# Output of a DFT surrogate for known or invented materials (not calculations)

sulfuric anhydride [#122] / ML-DFT (r2SCAN) / theoretical density: 2.26 g/cm^3
Mg8Ga15NiGe5Rh3 [R3m] / ML-DFT (r2SCAN) / width of the photon-energy range with hyperbolic dispersion: 0.000 eV